PrSF (001) deposited on hexagonal CdS (0001)A by ML-r2SCAN+rVV10 with HSE06 band edges (remark: 4f levels left out) -> valence offset (film less substrate) -0.52 eV
YScO3 (110) deposited on hexagonal BN (0001) by ML-r2SCAN+rVV10 with HSE06 band edges -> valence offset (film less substrate) 0.45 eV
Cs2PtC2 (11-20) deposited on CuInSe2 (101) by ML-r2SCAN+rVV10 with HSE06 band edges -> valence offset (film less substrate) 0.49 eV
CaCd2As2 (0001) deposited on Te2SO7 (110) by ML-r2SCAN+rVV10 with HSE06 band edges -> valence offset (film less substrate) 2.93 eV
BaTe3 (001) deposited on BiCuS2 (001) by ML-r2SCAN+rVV10 with HSE06 band edges -> valence offset (film less substrate) -0.16 eV
Cu2HgSiS4 (010) deposited on CaSe (100) by ML-r2SCAN+rVV10 with HSE06 band edges -> valence offset (film less substrate) -0.19 eV
GaSb (110) deposited on Ge4As2Te7 (0001) by ML-r2SCAN+rVV10 with HSE06 band edges -> valence offset (film less substrate) 0.05 eV
VS4 (11-1) deposited on rhombohedral Al2O3 (11-23), lattice match 2 by ML-r2SCAN+rVV10 with HSE06 band edges -> valence offset (film less substrate) 1.79 eV
ScAlO3 (100) deposited on NaMgAs (001) by ML-r2SCAN+rVV10 with HSE06 band edges -> valence offset (film less substrate) -3.74 eV
Pnma Sb2S3(100) on P-3m1 CaMg2N2(0001) by ML-r2SCAN+rVV10 with HSE06 band edges -> valence offset (film less substrate) -0.90 eV
C2/c BiVO4(010) on R-3m NiCl2(0001) by ML-r2SCAN+rVV10 with HSE06 band edges -> valence offset (film less substrate) 0.28 eV
MgF2 (101) deposited on MgAl2C2 (0001), lattice match 2 by ML-r2SCAN+rVV10 with HSE06 band edges -> valence offset (film less substrate) -6.54 eV
TiCoSb (110) deposited on Dy2O3 (110) by ML-r2SCAN+rVV10 with HSE06 band edges (remark: 4f levels left out) -> valence offset (film less substrate) 3.20 eV
InSiTe3 (0001) deposited on SnS2 (0001) by ML-r2SCAN+rVV10 with HSE06 band edges -> valence offset (film less substrate) 1.68 eV
LaOCl (001) deposited on tetragonal PbTiO3 (100) by ML-r2SCAN+rVV10 with HSE06 band edges -> valence offset (film less substrate) -2.50 eV
Lu2Sn2O7 (110) deposited on AlP (110), lattice match 2 by ML-r2SCAN+rVV10 with HSE06 band edges -> valence offset (film less substrate) -2.07 eV